A fitted model's guesses (not first-principles results):

ML-r2SCAN with HSE06's shift run on a-Al–Y–Hf–O–N (33 at.% Al, 6.1 at.% Y, 4.3 at.% Hf, 35.1 at.% O and 21.5 at.% N) (remark: a learned potential made the glass; this method failed a lab check) finished: predicted optical gap E_opt from Tauc extrapolation = 4.27 eV
ML-r2SCAN with HSE06's shift run on amorphous Zr20Te68Se12 (remark: a learned potential made the glass; this method failed a lab check) finished: predicted optical gap E_opt from Tauc extrapolation = 0.85 eV
ML-r2SCAN with HSE06's shift run on a-B–Sn–P–O (17.3 at.% B, 12.7 at.% Sn, 5.3 at.% P and 64.7 at.% O) (remark: a learned potential made the glass; this method failed a lab check) finished: predicted optical gap E_opt from Tauc extrapolation = 4.18 eV
ML-r2SCAN with HSE06's shift run on a-Si–B–Sr–O (17.7 at.% Si, 17 at.% B, 2.2 at.% Sr and 63.1 at.% O) (remark: a learned potential made the glass; this method failed a lab check) finished: predicted optical gap E_opt from Tauc extrapolation = 7.54 eV